Properties predicted by machine learning for real and hypothetical materials:

With ML-r2SCAN, we obtain for amorphous Si68La28Mg4 oxide (remark: a learned potential made the glass) a form. energy of -3.15 eV/atom. With ML-r2SCAN+rVV10, we obtain for cubic Co2MnSn(111) on a cubic Si(100) substrate, coincidence cell 3 (remark: this method failed a lab check) a work of separation W_sep of 4.22 J m⁻². With ML-r2SCAN, we obtain for the (112) surface of Ta11W5Pb (P4/nmm) a work function of 4.22 eV. With ML-r2SCAN, we obtain for the Ta_Er–Er_Ta double antisite in ErTaO4 (P2/c) (charge: 0) an energy cost of swapping two nearby atoms of 2.48 eV. With ML-r2SCAN+U, we obtain for LaMoO4 (P4/nbm) (remark: without LO-TO splitting) a highest-frequency Γ mode without LO–TO splitting of 814 cm^-1. Calculations on SnTe glass (atomic ratio Sn:Te = 8:92) with ML-r2SCAN+rVV10 (remark: a learned potential made the glass) yield a density of 5.88 g/cm3. With ML-r2SCAN+rVV10, we obtain for amorphous Hf88Al9Ta3 oxide (remark: a learned potential made the glass) an energy of formation from the elements of -3.68 eV/atom. With ML-r2SCAN+rVV10, we obtain for Zn2CdTe2S (Cmc21) an incompressibility of 56 GPa. Calculations on Rb2Se (P6122) with ML-r2SCAN and r2SCAN+rVV10 yield an ion-clamped dielectric constant of 3.38. With ML-r2SCAN+rVV10, we obtain for the (10-1) surface of Y2InSi (P21/m) a surface energy of 1.12 J m⁻². With ML-HSE06, we obtain for Mg2ZnBiSe8 (P21/c) an estimated E_g of 1.03 eV. Calculations on TiSiSeS glass (atomic ratio Ti:Si:Se:S = 8:57:20:15) with ML-r2SCAN+rVV10 (remark: a learned potential made the glass) yield a density of 2.96 g/cm3. Calculations on a Sr atom occupying a La lattice site in LaScO3 (Pnma) with ML-r2SCAN with HSE06 band edges (remark: further charges may be stable) yield an acceptor ionization energy (-1/0) of 0.68 eV. Calculations on orthorhombic Ti3B4(001) on an orthorhombic GdAlO3(100) substrate, coincidence cell 4 with ML-r2SCAN+rVV10 (remark: this method failed a lab check) yield a work of separation W_sep of 1.90 J m⁻². With ML-r2SCAN, we obtain for ErZn12 on CdZnTe2(110) an interface energy per unit area of 0.70 J m⁻². Calculations on FeCu4Pd (Cmmm) with ML-r2SCAN yield a G of 58 GPa. With ML-r2SCAN, we obtain for CsTaP2 (C2/c) an average lattice thermal conductivity κ_L at 300 K without isotope scattering (Boltzmann transport equation, r2SCAN) of 1.52 W/(m K). Calculations on the In0.1875Ga0.8125As/Al0.4375Ga0.5625As0.4375Sb0.5625 interface grown on InP(001) with ML-HSE06 + SOC (remark: this method failed a lab check) yield a valence band offset (In0.1875Ga0.8125As relative to Al0.4375Ga0.5625As0.4375Sb0.5625) of -0.15 eV. With ML-r2SCAN+rVV10, we obtain for amorphous B85W9Si6 at 1.875 g/cm³ (remark: a learned potential made the glass) a Young modulus of 192 GPa. Calculations on LaYSiS5 (P21/c) with ML-r2SCAN+rVV10 yield an electron band mass of 1.62 m₀. With ML-r2SCAN+rVV10 with HSE06 band edges, we obtain for cubic K2PtCl6(100) with an orthorhombic TaNi3(100) overlayer (remark: this method failed a lab check) a barrier height Φ_Bn of 0.58 eV. With ML-r2SCAN+rVV10, we obtain for Mg5SnS6 (C2/m) a G of 50 GPa. Calculations on Ga4Sn4MoRu2O13 (R3m) with ML-r2SCAN+rVV10 yield a heat of formation of -1.64 eV/atom. Calculations on an O vacancy in tuite (Ca3(PO4)2) (defect formation energy minimized over growth conditions) with ML-r2SCAN with HSE06 band edges (remark: further charges may be stable) yield a formation energy ΔE_f with the Fermi level at the center of the bandgap of 1.19 eV.